Machine-learning estimates, not calculations

| crystal | symmetry | system | theory | remark | result |
|---|---|---|---|---|---|
| alpha-Al2O3 | R-3c | Li_Al substitution next to an Al vacancy | surrogate HSE06 | shallow levels aren't counted | 0/-1 level relative to the VBM 1.61 eV |
| Hf0.5Zr0.5O2 in hafnia's polar orthorhombic form, with Hf and Zr in alternate (001) planes | - | Y_Zr-V_Hf pair | ML-estimated HSE06 | shallow levels aren't counted | energy of the +1/0 transition below the conduction band bottom 4.87 eV |
| beta-Ga2O3 | - | N_O substitution paired with a Ta atom occupying a Ga site | estimated HSE06 | - | binding energy for N_O(-1) + Ta_Ga(+1) → N_O–Ta_Ga(0) 0.62 eV |
| monoclinic HfO2 | - | nearest-neighbour pair of B occupying one Hf site and Ti substituting for Hf | ML-predicted HSE06 | shallow levels aren't counted | energy of the +1/0 transition above the valence band top 0.74 eV |